# Values estimated by a neural network for possibly hypothetical materials (not simulated directly)

ML-r2SCAN with HSE06 band edges predicts that Zr on Te's site in Sr2TeO5 (Cmcm) (remark: further charges may be stable) has a transition level above valence band (+1/0) of 1.01 eV. ML-DFT (r2SCAN) predicts that ordered Ba0.05Sr0.95 (P1, #1) has a shear modulus of 6.2 GPa. ML-r2SCAN+U+rVV10 gives CoCeNbO6 (P21, #4) a formation energy of -2.70 eV/atom. ML-r2SCAN+rVV10 gives NbV2Se4 (C2/m) (at 300 K) an isotopically pure lattice thermal conductivity of 7.2 W/(m K). ML-r2SCAN+rVV10 predicts that Tl2CaP2S6 (P1, #1) has a bulk modulus of 24.1 GPa. ML-DFT (r2SCAN) predicts that a NiGa/AlP(110) stack has an interface energy of 1.06 J/m². ML-DFT (r2SCAN) predicts that (Ta,Tl)Ox-inserted amorphous SiO2/HfO2 (inserted cations: 50% Ta, 50% Tl) (remark: a learned potential made the glass; this method failed a lab check; the HfO2 is largely crystalline) has a threshold shift of -0.667 V. ML-r2SCAN+rVV10 with HSE06 band edges predicts that interstitial Mg (Mg_i) in ordered Mg0.75Hg0.25S (P-43m, #215) (in the growth that favours it most) (remark: further charges may be stable) has a formation energy with Fermi level in mid gap of 1.68 eV.